According to ML-r2SCAN + SOC, Ga4SnGeS2 (space group Pna21, no. 33) has a VB spin splitting of 0.6 meV.
At the ML-r2SCAN+U and HSE06 level, the manganese aluminum tantalum oxide MnAlTaO6 (space group P42nm, no. 102) shows a highest electromechanical coupling constant K² (thickness mode) of 0.2 %.